Formula & Symmetry & System & Functional & Remark & (-/0) CTL above the VBM [eV] \\
\hline
SrIn2S4 & Cccm & S on In's site & ML-r2SCAN with HSE06 band edges & further charges may be stable & 1.43 \\
NaCa2AcSb3 & C2/c & Dy on Ac's site & ML-DFT-HSE06 & further charges may be stable; 4f levels left out & 1.01 \\
SrMo$_4$Re$_2$Se$_8$ & P$\bar{1}$ & selenium vacancy & ML-r2SCAN+rVV10 with HSE06 band edges & further charges may be stable & 1.06 \\
TiGe$_3$O$_8$ & Immm & titanium-site aluminum & ML-DD-RSH-CAM & further charges may be stable & 1.33 \\
BaB$_2$Se$_4$ & Cc & barium-site potassium & ML-r2SCAN+rVV10 with HSE06 band edges & further charges may be stable & 0.52 \\
Cd$_2$SnSiAs$_4$ & I$\bar{4}$ & cadmium-site lithium & ML-r2SCAN+rVV10 with HSE06 band edges & further charges may be stable & 0.02 \\
AcNbO$_4$ & C2/c & hydrogen interstitial & ML-DD-RSH-CAM & further charges may be stable & 5.26 \\
Cu$_6$Hg$_3$B$_4$S$_{12}$ & R3 & boron-site silicon & ML-DFT-HSE06 & further charges may be stable & 1.48 \\
SnGe$_7$Te$_8$ & R3m & germanium-site aluminum & ML-r2SCAN+rVV10 with HSE06 band edges & further charges may be stable & 0.17 \\
BaZnP2O7 & P-1 & N on O's site & ML-DFT-HSE06 & further charges may be stable & 2.25 \\
GaP & F$\bar{4}$3m & phosphorus interstitial & ML-DFT-HSE06 & further charges may be stable & 1.27 \\
RaMg$_2$Sb$_2$ & P$\bar{3}$m1 & antimony vacancy & ML-DD-RSH-CAM & further charges may be stable & 1.64 \\
Sr$_2$BiV$_3$O$_{11}$ & P$\bar{1}$ & vanadium-site iron & ML-r2SCAN with HSE06 band edges & further charges may be stable & 2.01 \\
TmAgSe$_2$ & P2$_1$2$_1$2$_1$ & thulium-site magnesium & ML-r2SCAN with HSE06 band edges & further charges may be stable; 4f levels left out & 0.03 \\
Ge(SeO$_3$)$_2$ & P2$_1$/c & oxygen vacancy & ML-r2SCAN with HSE06 band edges & further charges may be stable & 4.55 \\
Pb$_2$CdS$_3$ & P3m1 & sulfur-site bromine & ML-r2SCAN+rVV10 with HSE06 band edges & further charges may be stable & 1.52 \\
AgNi$_2$GaS$_4$ & I$\bar{4}$2m & nickel-on-gallium antisite & ML-r2SCAN+rVV10 with HSE06 band edges & further charges may be stable & 0.90 \\
SrGa2SiO6 & P21/c & V on Ga's site & ML-r2SCAN with HSE06 band edges & further charges may be stable & 5.04 \\
AgCu$_2$TaS$_4$ & I$\bar{4}$2m & sulfur-site nitrogen & ML-DFT-r2SCAN & further charges may be stable & 0.53 \\
Ho$_2$Zr$_3$TiAg$_2$Se$_{12}$ & Immm & zirconium vacancy & ML-DFT-HSE06 & further charges may be stable; 4f levels left out & 0.26 \\
Mg$_2$B$_{24}$N & P$\bar{4}$n2 & hydrogen interstitial & ML-r2SCAN with HSE06 band edges & further charges may be stable & 2.45 \\
Ag2HgSiS4 & I-42m & Li on Hg's site & ML-r2SCAN with HSE06 band edges & further charges may be stable & 0.08 \\
InScP2 & P-4m2 & P on Sc's site & ML-r2SCAN with HSE06 band edges & further charges may be stable & 1.84 \\
Li$_4$MgN$_3$H$_3$ & Imm2 & hydrogen-site cobalt & ML-DD-RSH-CAM & further charges may be stable & 4.62 \\
Cd$_3$ZnO$_4$ & Pmn2$_1$ & cadmium-site magnesium & ML-r2SCAN with HSE06 band edges & further charges may be stable & 2.09 \\
MoOS & P-3m1 & N on O's site & ML-r2SCAN+rVV10 with HSE06 band edges & further charges may be stable & 0.22 \\
CuAl$_2$PS$_2$ & I$\bar{4}$m2 & aluminum-site platinum & ML-r2SCAN with HSE06 band edges & further charges may be stable & 1.09 \\
GaAlP$_2$ & I$\bar{4}$2d & gallium-site chromium & ML-r2SCAN with HSE06 band edges & further charges may be stable & 1.40 \\
Ca$_2$Ge$_3$O$_8$ & C2/m & germanium-site nickel & ML-DFT-HSE06 & further charges may be stable & 1.94 \\
Na$_5$Mg$_2$Be$_3$P$_5$ & Pnma & sodium-on-beryllium antisite & ML-r2SCAN with HSE06 band edges & further charges may be stable & 0.26 \\
LiTaF$_6$ & R$\bar{3}$ & fluorine interstitial & ML-r2SCAN with HSE06 band edges & further charges may be stable & 3.30 \\
NASICON-type NaHf$_2$(AsO$_4$)$_3$ & - & arsenic-site carbon & ML-DFT-HSE06 & further charges may be stable & 1.45 \\